# Values estimated by a neural network (not calculations)

Calculations on the β-Ga1.75Al0.25O3/β-Al0.75In0.5Ga0.75O3 heterojunction (substrate: β-Al0.5In0.25Ga1.25O3(001)) with an ML model of a dielectric-dependent hybrid+SOC (remark: this method failed a lab check) yield a conduction band step from β-Al0.25Ga1.75O3 to β-Al0.75In0.5Ga0.75O3 of -0.09 eV.
Calculations on the BiScO3/LaAlO3 heterojunction (substrate: SrGeO3(001)) with an ML model of a dielectric-dependent hybrid+SOC (remark: this method failed a lab check) yield a conduction band step from BiScO3 to LaAlO3 of 0.98 eV.
With an ML model of a dielectric-dependent hybrid+SOC, we obtain for CaZrO3/Y0.5Bi0.5Sc0.25In0.75O3 on KNbO3(001) (remark: this method failed a lab check) a conduction band step from CaZrO3 to Y0.5Bi0.5Sc0.25In0.75O3 of -0.57 eV.
With an ML model of a dielectric-dependent hybrid+SOC, we obtain for YAl0.25In0.75O3/LaScO3 on BiSc0.5In0.5O3(001) (remark: this method failed a lab check) a conduction band step from YAl0.25In0.75O3 to LaScO3 of 0.92 eV.
Calculations on La0.5Bi0.5InO3/AgNbO3 on BaTiO3(001) with an ML model of a dielectric-dependent hybrid+SOC (remark: this method failed a lab check) yield a conduction band step from La0.5Bi0.5InO3 to AgNbO3 of -1.72 eV.
With an ML model of a dielectric-dependent hybrid+SOC, we obtain for the SrGe0.25Sn0.75O3/LaSc0.75Al0.25O3 heterojunction (substrate: SrTiO3(001)) (remark: this method failed a lab check) a conduction band step from SrSn0.75Ge0.25O3 to LaAl0.25Sc0.75O3 of 2.75 eV.
Calculations on β-AlIn0.5Ga0.5O3/β-AlIn0.25Ga0.75O3 on β-Al1.25In0.5Ga0.25O3(−201) with an ML model of a dielectric-dependent hybrid+SOC (remark: this method failed a lab check) yield a conduction band step from β-AlIn0.5Ga0.5O3 to β-AlIn0.25Ga0.75O3 of 0.27 eV.
Calculations on the PbZrO3/Sr0.5Ba0.5HfO3 heterojunction (substrate: BaHf0.75Ge0.25O3(001)) with an ML model of a dielectric-dependent hybrid+SOC (remark: this method failed a lab check) yield a conduction band step from PbZrO3 to Ba0.5Sr0.5HfO3 of 1.46 eV.
Calculations on CaHfO3/BiAl0.25Sc0.75O3 on SrSnO3(001) with an ML model of a dielectric-dependent hybrid+SOC (remark: this method failed a lab check) yield a conduction band step from CaHfO3 to BiAl0.25Sc0.75O3 of -2.06 eV.
With an ML model of a dielectric-dependent hybrid+SOC, we obtain for the BaTiO3/Ag0.5K0.5NbO3 heterojunction (substrate: PrScO3(001)) (remark: this method failed a lab check) a conduction band step from BaTiO3 to K0.5Ag0.5NbO3 of -0.37 eV.
Calculations on the β-Ga1.25Al0.75O3/β-Ga0.5Al1.5O3 heterojunction (substrate: β-AlGaO3(010)) with an ML model of a dielectric-dependent hybrid+SOC (remark: this method failed a lab check) yield a conduction band step from β-Al0.75Ga1.25O3 to β-Al1.5Ga0.5O3 of 0.74 eV.
Calculations on β-AlIn0.5Ga0.5O3/β-In0.25Ga1.75O3 on β-Al0.25In0.25Ga1.5O3(−201) with an ML model of a dielectric-dependent hybrid+SOC (remark: this method failed a lab check) yield a conduction band step from β-AlIn0.5Ga0.5O3 to β-In0.25Ga1.75O3 of -0.36 eV.
With an ML model of a dielectric-dependent hybrid+SOC, we obtain for KTaO3/Bi0.5Y0.5Sc0.75Ga0.25O3 on SrZr0.75Ge0.25O3(001) (remark: this method failed a lab check) a conduction band step from KTaO3 to Bi0.5Y0.5Sc0.75Ga0.25O3 of 1.21 eV.
Calculations on the BaTi0.25Hf0.75O3/BaSnO3 heterojunction (substrate: BaHf0.25Sn0.75O3(001)) with an ML model of a dielectric-dependent hybrid+SOC (remark: this method failed a lab check) yield a conduction band step from BaHf0.75Ti0.25O3 to BaSnO3 of -1.70 eV.
Calculations on the KNbO3/Ca0.5Ba0.5TiO3 heterojunction (substrate: PrScO3(001)) with an ML model of a dielectric-dependent hybrid+SOC (remark: this method failed a lab check) yield a conduction band step from KNbO3 to Ba0.5Ca0.5TiO3 of 0.50 eV.
With an ML model of a dielectric-dependent hybrid+SOC, we obtain for the LaY0.5Sc0.5O3/PbGe0.75Ti0.25O3 heterojunction (substrate: K0.5Na0.5NbO3(001)) (remark: this method failed a lab check) a conduction band step from LaSc0.5Y0.5O3 to PbTi0.25Ge0.75O3 of -3.01 eV.